Estimates, from a fitted model

# ML-estimated band gap [eV]; ML-estimated formation energy [eV/at.]; ML-estimated thermal conductivity [W m⁻¹ K⁻¹]; ML-estimated static dielectric constant
Br9Cs3W2 = 2.11 -1.3 0.72 6.3
Cd0.11Hg0.89Te = 0.15 -0.20 0.9 20
HgCl3NF4 = 3.53 -0.66 0.64 6.2
K2Ge2Bi2TeO11 = 3.08 -1.6 1.2 17
Zr4Pb2O9F2 = 3.79 -3.2 2.1 41
HgS0.7Te0.3 = 0.50 -0.20 0.69 20
Sr3Al2Cl1.25Br0.75O5 = 5.59 -3.2 2.0 10
Li2In4Se4S3 = 2.42 -0.9 2.2 10
La4HgBi2S10 = 1.65 -1.6 0.68 34
Au4Sc2Ba2O11 = 2.26 -1.9 2.8 13
NaSb3Bi4O12 = 2.98 -1.5 1.2 30
Cu3AlS4Br = 2.30 -0.66 1.4 7.8
InSeCl (indium selenide chloride) = 2.71 -1.0 1.9 11
Al0.91In0.09Se = 2.37 -0.9 4.0 10
KTi2BiS6 = 1.16 -1.2 0.79 39
Na4MgGe2Te6 = 1.64 -0.75 0.55 13
Cd2.55Zn0.45As2 = 0.30 -0.15 1.5 23
MnC2(ON)2 = 4.59 -0.76 3.7 5.9
KCrV2O7 = 1.90 -2.4 2.7 9
K0.38Ba2HfCu1.62Se5 = 1.28 -1.6 0.65 19
ZrFeSiO5 [P-1] = 3.04 -3.0 3.2 12
Rb3NaW2O8 [P-3m1, no. 164] = 5.60 -2.3 1.2 6.6
NbLiS2O7 = 3.68 -1.9 2.2 13
MgSrGeSe4 = 2.41 -1.2 1.0 10
Zn0.53Ga0.47P0.7S0.3 = 2.34 -0.64 11 11
Ba3Y1.5Er0.5P4S16 = 3.32 -1.4 0.9 10
Ba4MoS12Ta2 = 1.62 -1.6 0.65 20
LiV3O0.24Se7.76 = 0.30 -0.8 1.4 15
B2Se3 (boron selenide) = 2.29 -0.23 9 6.3
FeY2Ba3Se4Br7 = 2.01 -2.1 0.79 10
In2EuCl8 = 3.43 -1.7 0.8 6.5
CsPbBr0.27F2.73 = 4.04 -2.5 0.48 18